Surrogate-model predictions

At the ML-predicted r2SCAN+rVV10 level, fcc Pt(100) on a hexagonal MoSe2(0001) substrate (remark: this method failed a lab check: work of separation) shows a work of separation W_sep of 1.54 J/m^2. At the ML-predicted r2SCAN+rVV10 level, bcc V(100) on a cubic ZrC(100) substrate shows a work of separation W_sep of 3.45 J/m^2.